Estimates, from a fitted model

Table. ML-estimated volume per atom [Å³].
ZnHgPt2 is 15.47
KLiAl2As2O9 is 13.48
Ce6O4BrN3 is 18.07
Sm2Si3Ge3O15 is 12.04
lanthanum cobalt niobium oxide LaCo0.87Nb0.13O3 is 11.55
KBH3C6F5 is 12.27
Ca3Al3Zn2HgN7 is 12.54
C7H4I4FGaO is 19.93
BaSr2As2O8 is 14.49
K2Tl2SiB10O19 is 12.56
GeSb3.25Cr0.75Te7 is 29.8
Lu0.04AgBi0.96SF2 is 17.62
CdC5ON6H5Br is 12.88
Na2Hg2Se3O12 is 14.26
MgAg3As2HO8 is 12.73
Na3HPtS2Br2O6 is 16.77
cesium terbium sulfide Cs2TbS4 is 31.4
manganese selenide Mn5Se4 is 19.68
O14Rb3Sb2V3 is 16.03
Li3ZnAsCO7 is 10.57
Y0.2V0.8 is 17.12
AgCu2TbP2H2O10 is 11.04
Cs4Na3Ag6SbS8 is 26.8
RbCa3ZrSn4F25 is 16.68